Output of a DFT surrogate for real and hypothetical materials

ML-r²SCAN+rVV10 with HSE06 band edges run on tetragonal CdHgMg2Se4 (I-42m), O-on-Se substitution, in the growth that favours it most (remark: further charges may be stable) finished: energy of defect formation with the Fermi level at the gap centre = 1.65 eV
ML-r²SCAN with HSE06 band edges run on rhombohedral MnCoCa3O6 (R-3c), C-on-O substitution, in the growth that favours it most (remark: further charges may be stable) finished: energy of defect formation with the Fermi level at the gap centre = 6.85 eV
ML-r²SCAN with HSE06 band edges run on AlHfTaO6 (P21/c), O vacancy, in the growth that favours it most (remark: further charges may be stable) finished: energy of defect formation with the Fermi level at the gap centre = -0.28 eV
an ML model of the study of a defect (r²SCAN, against HSE06's band edges) run on cubic V2TiO7 (Pa-3), Sn-on-vanadium substitution (remark: further charges may be stable) finished: defect formation energy at mid-gap under the most favorable growth conditions = 2.42 eV
ML-r²SCAN with HSE06 band edges run on orthorhombic Ti2Be3O7 (Cmc21), Al-on-Be substitution, in the growth that favours it most (remark: further charges may be stable) finished: energy of defect formation with the Fermi level at the gap centre = -1.05 eV
ML-r²SCAN with HSE06 band edges run on tetragonal lutetium orthovanadate (I41/amd), H interstitial, in the growth that favours it most (remark: further charges may be stable) finished: energy of defect formation with the Fermi level at the gap centre = 0.19 eV
an ML model of the study of a defect (r²SCAN+rVV10, against HSE06's band edges) run on hexagonal GaScS2 (P63/mmc), As-on-S substitution (remark: further charges may be stable) finished: defect formation energy at mid-gap under the most favorable growth conditions = 0.52 eV
ML-r²SCAN with HSE06 band edges run on orthorhombic CALYO (Pnma), Ca on the Y site, in the growth that favours it most (remark: further charges may be stable) finished: energy of defect formation with the Fermi level at the gap centre = -0.15 eV
ML-r²SCAN+rVV10 with HSE06 band edges run on orthorhombic ScCuBaTe2Se (Cmcm), Nb-on-Cu substitution, in the growth that favours it most (remark: further charges may be stable) finished: energy of defect formation with the Fermi level at the gap centre = 2.19 eV
ML-r²SCAN with HSE06 band edges run on orthorhombic MgBa2O3 (Imm2), O self-interstitial, in the growth that favours it most (remark: further charges may be stable) finished: energy of defect formation with the Fermi level at the gap centre = 0.85 eV
ML-r²SCAN with HSE06 band edges run on monoclinic In2O5Te (P21/c), P-on-Te substitution, in the growth that favours it most (remark: further charges may be stable) finished: energy of defect formation with the Fermi level at the gap centre = 2.10 eV
ML-r²SCAN with HSE06 band edges run on CaCd4S5 (Pm), Tm on Ca's site, in the growth that favours it most (remark: further charges may be stable) finished: energy of defect formation with the Fermi level at the gap centre = -0.40 eV
an ML model of the study of a defect (r²SCAN, against HSE06's band edges) run on trigonal BaNa2Te2 (P-3m1), O-on-Te substitution (remark: further charges may be stable) finished: defect formation energy at mid-gap under the most favorable growth conditions = 1.55 eV
ML-r²SCAN with HSE06 band edges run on C4H5LiO6 (P21), Li on H's site, in the growth that favours it most (remark: further charges may be stable) finished: energy of defect formation with the Fermi level at the gap centre = 0.48 eV
an ML model of the study of a defect (r²SCAN, against HSE06's band edges, with one trapped carrier's self-interaction removed) run on zinc silicate phase IV, Bi-on-Si substitution (remark: further charges may be stable) finished: defect formation energy at mid-gap under the most favorable growth conditions = 2.79 eV
ML-r²SCAN+rVV10 with HSE06 band edges run on tetragonal MgCuAgSiTe4 (I-4), Cu vacancy, in the growth that favours it most (remark: further charges may be stable) finished: energy of defect formation with the Fermi level at the gap centre = -0.14 eV